{"compound": "monoclinic Al₂VCl₈", "space_group": "C2/c, monoclinic", "method": "ML-r2SCAN+U+rVV10", "vibrational free energy F_vib at T = 200 K [meV atom⁻¹]": 17.3}
{"compound": "monoclinic La₁₃Sc₃O₂₄", "space_group": "C2, monoclinic", "method": "ML-r2SCAN", "vibrational free energy F_vib at T = 200 K [meV atom⁻¹]": 37.1}